Task: estimate the ML-r²SCAN+rVV10 with HSE06 band edges result for the single-layer PdSe<sub>2</sub>/Os (10-10) interface (remark: this method failed a lab check).
Answer: Schottky barrier Φ<sub>n</sub> 1.18 eV

Task: estimate the ML-r²SCAN+rVV10 with HSE06 band edges result for the single-layer BiOI/Y (0001) interface (remark: this method failed a lab check).
Answer: Schottky barrier Φ<sub>n</sub> -0.76 eV

Task: estimate the ML-r²SCAN+rVV10 with HSE06 band edges result for monolayer MoSSe (Se side down) on MoSi2(110) (remark: this method failed a lab check).
Answer: Schottky barrier Φ<sub>n</sub> 0.65 eV

Q: What does ML-r²SCAN+rVV10 with HSE06 band edges give for the single-layer HfS<sub>2</sub>/Al (110) interface (remark: this method failed a lab check)?
A: The Schottky barrier Φ<sub>n</sub> is 0.26 eV.